# Surrogate-model predictions for possibly hypothetical materials

According to ML-DFT-r2SCAN, Mn2CoRu in #216 has a maximum integrated spin magnetization within an atomic sphere of 3.45 μ_B.
At the ML-r²SCAN+U+rVV10 level, CrAt2 in #12 shows a maximum integrated spin magnetization within an atomic sphere of 3.66 μ_B.
According to ML-DFT-r2SCAN, Rh2VAl in P4/mmm has a maximum integrated spin magnetization within an atomic sphere of 0.98 μ_B.
According to ML-DFT-r2SCAN, ZrFeNiBa2 in I-4m2 has a maximum integrated spin magnetization within an atomic sphere of 2.47 μ_B.
At the ML-DFT-r2SCAN level, SrCuO3 in #127 shows a maximum integrated spin magnetization within an atomic sphere of 0.34 μ_B.
At the ML-DFT-r2SCAN level, YNiSn in P-62m shows a maximum integrated spin magnetization within an atomic sphere of 0.20 μ_B.
According to ML-DFT-r2SCAN, cobalt dioxide in #146 has a maximum integrated spin magnetization within an atomic sphere of 0.93 μ_B.
At the ML-DFT-r2SCAN level, Nb3MnB7 in #82 shows a maximum integrated spin magnetization within an atomic sphere of 2.46 μ_B.